{"compound": "MnOHCl", "space_group": "Pnma", "method": "ML-r2SCAN+U", "spacing between the uppermost valence band and the next one of like spin [eV]": 0.003}
{"compound": "Ti9CuC6Sb2", "space_group": "C2/m", "method": "ML-r2SCAN meta-GGA", "largest local spin moment inside an integration sphere [μB]": 0.20}